non-crystalline 31.1P$_2$O$_5$–56.8SiO$_2$–4.1K$_2$O–8.1BaO (mol%)
functional: ML-r2SCAN with HSE06's shift
remark: a learned potential made the glass; this method failed a lab check
estimated E$_g$ (Tauc): 7.31 eV